ML estimates for possibly hypothetical materials (not calculations).

| Formula | Space group | Case | Method | Remark | Result |
|---|---|---|---|---|---|
| a-BC:H (67 at.% B, 21 at.% C and 12 at.% H, 2.640 g/cm3) | - | - | ML-r2SCAN+rVV10 | a learned potential made the glass | formation energy 0.29 eV per atom |
| ScSiSe3 | R-3 | interstitial H, in the growth that favours it most | ML-r2SCAN+rVV10 with HSE06 band edges | further charges may be stable | formation energy for EF in the middle of the band gap 1.44 eV |
| film of Hf0.7Y0.3O1.13N0.48 on GaN | - | - | ML-r2SCAN with hybrid band edges | a learned potential made the glass; this method failed a lab check | CBO (insulator relative to the semiconductor) 1.16 eV |
| La2AlSn2 | Immm | - | ML-r2SCAN | - | predicted electronic band gap 0.00 eV |
| Ti3Be electrode on HfSiO4 | - | - | ML-r2SCAN | a learned potential made the glass | unrelaxed work of adhesion 3.15 J m⁻² |
| junction between Sr0.5Pb0.5SnO3 and NaTaO3, pseudomorphic on KTaO3(001) | - | - | an ML model of a dielectric-dependent hybrid with spin–orbit coupling | this method failed a lab check | valence band offset ΔEv (positive if lower in the second layer) 0.68 eV |
| MnCo3Ca2Sr2O12 | Pm | - | ML-r2SCAN+U | - | predicted electronic band gap 0.00 eV |
| CrGeS3 | R-3 | - | ML-r2SCAN+rVV10 and HSE06 | - | static εr 9.6 |
| ZnRh2Se4 | C2/m | - | ML-r2SCAN | - | Drude plasma frequency 0.97 eV |
| CaZnF4 | Cmc21 | Se on F's site | ML-r2SCAN with HSE06 band edges | further charges may be stable | (-1/0) level relative to the valence band maximum 3.46 eV |
| YCaCsSe3 | Cmcm | - | ML-HSE06 | - | predicted electronic band gap 2.98 eV |
| GaAs0.25Sb0.75/GaAs0.0625Sb0.9375 on InP(001) | - | - | ML-HSE06 with spin–orbit coupling | this method failed a lab check | valence band offset ΔEv (positive if lower in the second layer) -0.17 eV |